Estimated by a model fitted to DFT

3C-SiC, diffusion of C-site S via C vacancies, net charge 0 | estimated r2SCAN | migration barrier 4.13 eV
theta-Al2O3 (C2/m), defect pair of a H interstitial defect and a Li interstitial defect (H(i)–Li(i)) | estimated HSE06 (remark: shallow levels aren't counted) | ε(+2/0) − E_v 3.65 eV
2H-MoS2, defect pair of Mo-site Hf and a Mo vacancy defect (Hf(Mo)–Vac(Mo)) | ML-estimated HSE06 | binding energy E_b ((Hf(Mo)-Vac(Mo))^{0} from Hf(Mo)^{0} + Vac(Mo)^{0}, positive = bound) 1.09 eV
diamond-cubic C, diffusion of C-site Fe via C vacancies, singly positive | estimated r2SCAN | migration barrier 7.5 eV
zinc-blende ZnSe, defect pair of Zn-site Zr and a Ni interstitial defect (Zr(Zn)–Ni(i)) | ML-predicted HSE06 | binding energy E_b (Fermi level in the middle of the gap, positive = bound) 0.17 eV
alpha-quartz GeO2, defect pair of O-site Cl and Ge-site Ta (Cl(O)–Ta(Ge)) | ML-HSE06 | binding energy E_b ((Cl(O)-Ta(Ge))^{0} from Cl(O)^{0} + Ta(Ge)^{0}, positive = bound) 0.54 eV
rhombohedral AlLaO3, defect pair of La-site Sn and a H interstitial defect (Sn(La)–H(i)) | estimated HSE06 (remark: shallow levels aren't counted) | ε(0/−2) − E_v 4.51 eV
wurtzite ZnO (P63mc), interstitial H next to interstitial Li | ML-HSE06 | binding energy E_b (Fermi level in the middle of the gap, positive = bound) -0.34 eV
diamond cubic Si (Fd-3m), defect pair of a Co interstitial defect and a Co interstitial defect (Co(i)–Co(i)) | ML-predicted HSE06 | binding energy E_b ((Co(i)-Co(i))^{+1} from Co(i)^{0} + Co(i)^{+1}, positive = bound) 0.2 eV
m-HfO2, defect pair of Hf-site Lu and Hf-site Mg (Lu(Hf)–Mg(Hf)) | ML-predicted HSE06 | binding energy E_b (neutral pair from neutral constituents, positive = bound) 0.86 eV
zinc-blende InP, O(i) diffusion, doubly negative | surrogate r2SCAN | migration barrier 1.79 eV
wurtzite GaN (P63mc), P on N's site next to interstitial Fe | estimated HSE06 (remark: shallow levels aren't counted) | ε(+3/+2) − E_v 0.25 eV
cubic Sc2O3, defect pair of O-site P and O-site Te (P(O)–Te(O)) | surrogate HSE06 (remark: shallow levels aren't counted) | ε(−1/−3) − E_v 5.68 eV
ordered Hf0.5Zr0.5O2 (Pc), defect pair of Hf-site C and a N interstitial defect (C(Hf)–N(i)), ordered alloy | surrogate HSE06 (remark: shallow levels aren't counted) | ε(+1/−1) − E_v 2.73 eV
sphalerite (ZnS), defect pair of Zn-site Ag and Zn-site Sr (Ag(Zn)–Sr(Zn)) | ML-predicted HSE06 | binding energy E_b ((Ag(Zn)-Sr(Zn))^{-1} from Ag(Zn)^{-1} + Sr(Zn)^{0}, positive = bound) 0.04 eV
CaF2 (Fm-3m), defect pair of Ca-site Y and a F vacancy defect (Y(Ca)–Vac(F)) | ML-predicted HSE06 (remark: shallow levels aren't counted) | E_c − ε(+2/+1) 2.72 eV
monoclinic Ga2O3, defect pair of Ga-site Zr and a K interstitial defect (Zr(Ga)–K(i)) | ML-HSE06 | binding energy E_b ((Zr(Ga)-K(i))^{+2} from Zr(Ga)^{+1} + K(i)^{+1}, positive = bound) -0.35 eV
Cu2O (Pn-3m), C migration by the interstitial mechanism, cuprite, charge -2 | ML-predicted r2SCAN | migration barrier 1.19 eV
ZrO2 (P42/nmc), Sb migration by the interstitial mechanism, tetragonal, charge +3 | estimated r2SCAN | migration barrier 1.83 eV
zinc-blende GaAs, defect pair of Ga-site B and Ga-site Ti (B(Ga)–Ti(Ga)) | surrogate HSE06 (remark: shallow levels aren't counted) | ε(+1/0) − E_v 0.61 eV
diamond-cubic Ge, defect pair of a substitutional B impurity and a C interstitial defect (B(Ge)–C(i)) | surrogate HSE06 | binding energy E_b (Fermi level in the middle of the gap, positive = bound) 1.1 eV
β-Si3N4, S(i) diffusion, doubly positive | surrogate r2SCAN | migration barrier 0.66 eV
cubic Y2O3 (Ia-3), defect pair of Y-site Li and a H interstitial defect (Li(Y)–H(i)) | surrogate HSE06 (remark: shallow levels aren't counted) | ε(+1/0) − E_v 0.97 eV
2H-WSe2 (P6_3/mmc), defect pair of Se-site As and a Se vacancy defect (As(Se)–Vac(Se)) | ML-HSE06 | binding energy E_b ((As(Se)-Vac(Se))^{-1} from As(Se)^{-1} + Vac(Se)^{0}, positive = bound) 0.07 eV